Crystal & Symmetry & Case & Method & Remark & Result \\
\hline
Tl(0001) on SnO2-ended BaSnO3(001) (cubic perovskite structure) & - & - & ML-r2SCAN+rVV10 & this method failed a lab check & work of separation 1.0 J/m² \\
trigonal lanthanum magnesium tin sulfide (La6MgSn2S14) & P3 & temperature: 300 & ML-r2SCAN+rVV10 & - & mean lattice thermal conductivity with one isotope of each element at 300 K by the Boltzmann equation in r2SCAN 1.5 W/(m K) \\
cubic Ni-Ag compound Ni2Ag11 & I-43m & - & ML-r²SCAN & - & resistivity at 300 K 5 μΩ cm \\
tetragonal CuPN2 & I-42d & neutral point defect Vac_Cu, at the Cu-rich extreme & ML-r²SCAN & - & defect formation energy 0.3 eV \\
monoclinic silver zinc aluminum telluride (AgZn2AlTe4) & Cm & - & ML-r2SCAN+rVV10 & - & predicted band gap 1.0 eV \\
Y6ScAl2 & C2/m & (20-1) surface & ML-r²SCAN & - & surface energy 1.1 J/m² \\
amorphous Si44Nb34Ta22 oxynitride with 23% N & - & - & an ML model of a learned potential & - & density 4.4 g/cm³ \\
W(110) on TiB(101) & - & - & ML-r2SCAN+rVV10 & this method failed a lab check & work of separation 5.0 J/m² \\